Ba₂AlGaS₅ (Cmc2₁, #36); ML-r2SCAN and r2SCAN+rVV10; high-frequency dielectric constant 5.1
Ni6MnO8 (Fm-3m); ML-r2SCAN+U and HSE06; high-frequency dielectric constant 5.0
arsenic trisulfide (R3̄m, #166); ML-HSE06, on the structure from r2SCAN+rVV10; high-frequency dielectric constant 18
K3SbO4 (P2/c); ML-hybrid DFT (HSE06); high-frequency dielectric constant 2.9
Rb₂USiO₆ (P4₂/m, #84); ML-hybrid DFT (HSE06); high-frequency dielectric constant 2.9
indium arsenate (Pbcn, #60); ML-DFT (r2SCAN); r2SCAN-calculated ε_inf 4.0
copper tantalum sulfide (P4̄3m, #215); ML-HSEsol; high-frequency dielectric constant 5.2
BiSb₂As₃S₉ (P1, #1); ML-r2SCAN and r2SCAN+rVV10; high-frequency dielectric constant 8
SmSc2Ni2Bi3Au (P1); ML-hybrid DFT (HSE06); high-frequency dielectric constant 21
Rb₃Ba₃SbAs₂O₁₂ (P1̄, #2); ML-r2SCAN and HSE06; high-frequency dielectric constant 2.9
NaCa₄Sc₂B₈O₁₈ICl₂ (P4₂nm, #102); ML-DFT (r2SCAN); high-frequency dielectric constant 3.0
Sr₂CoBr₆ (I4/mmm, #139); ML-hybrid DFT (HSE06); high-frequency dielectric constant 3.7
LaHf3O7 (P21/m); ML-hybrid DFT (HSE06); high-frequency dielectric constant 5.3
RaCaZnSb₂ (P1̄, #2); ML-r2SCAN and r2SCAN+rVV10; high-frequency dielectric constant 11
Ba4Sr2Ti3O12 (P21); ML-DFT (r2SCAN); r2SCAN-calculated ε_inf 4.3
Cu₃Hg₃B₇Se₁₁S₄ (Cc, #9); ML-DFT (r2SCAN); r2SCAN-calculated ε_inf 8
CaMn6SiO12 (I41/acd); ML-r2SCAN+U and HSE06; high-frequency dielectric constant 4.8
Dy4Lu6Sn5S25 (R3m); ML-hybrid DFT (HSE06); high-frequency dielectric constant 5.9
PbPtO3 (Pm); ML-hybrid DFT (HSE06); high-frequency dielectric constant 7.2
Sr2MnZrSe5 (Cmc21); ML-r2SCAN and r2SCAN+rVV10; high-frequency dielectric constant 7.3
Sr2F5 (C2/c); ML-r2SCAN and HSE06; high-frequency dielectric constant 2.4
Cu2ZnGeSe4 (I-42m); ML-DFT (r2SCAN); high-frequency dielectric constant 12
lithium telluride (Fm3̄m, #225); ML-hybrid DFT (HSE06); high-frequency dielectric constant 4.6
SrRaSe₂ (P4/mmm, #123); ML-PBEsol+U; high-frequency dielectric constant 5.1
SrMg₁₅C₈ (P2/c, #13); ML-DFT (r2SCAN); high-frequency dielectric constant 9
Cd₅OTe₄ (Cmc2₁, #36); ML-DFT (r2SCAN); high-frequency dielectric constant 7.9
magnesium hexafluorostannate (Fm3̄m, #225); ML-hybrid DFT (HSE06); high-frequency dielectric constant 1.9
Sr₈Ti₆Nb₂Te₁₅O₁₀ (Cmcm, #63); ML-DFT (r2SCAN); r2SCAN-calculated ε_inf 10
DyCd₂GaSb₂Se₂ (I4̄, #82); ML-DFT (r2SCAN); r2SCAN-calculated ε_inf 11
RbCuGe₃Mo₅O₂₀ (P1̄, #2); ML-hybrid DFT (HSE06); high-frequency dielectric constant 4.2
PbSm2ZrO7 (Imma); ML-hybrid DFT (HSE06); high-frequency dielectric constant 4.4
Y₃NbO₇ (P1̄, #2); ML-DFT (r2SCAN); high-frequency dielectric constant 4.5